Surrogate-model predictions

ML-estimated HSE06 run on m-HfO2, vacancy left by a missing Hf atom immediately neighbouring an interstitial Fe atom finished: binding energy for all-neutral constituents = 6.93 eV